A fitted model's guesses for known or invented materials (not first-principles results).

Q: What does ML-HSE06+SOC give for the AlSb$_{0.6875}$P$_{0.3125}$/GaSb$_{0.75}$As$_{0.25}$ interface, pseudomorphic on InP(001) (remark: this method failed a lab check)?
A: The CBO (GaAs$_{0.25}$Sb$_{0.75}$ relative to AlP$_{0.3125}$Sb$_{0.6875}$) is -0.10 eV.

Q: What does ML-DD-RSH-CAM give for a C atom occupying an As lattice site in Ba$_2$SrAs$_4$ (Fdd2) (remark: further charges may be stable)?
A: The (-/0) CTL above the VBM is 1.25 eV.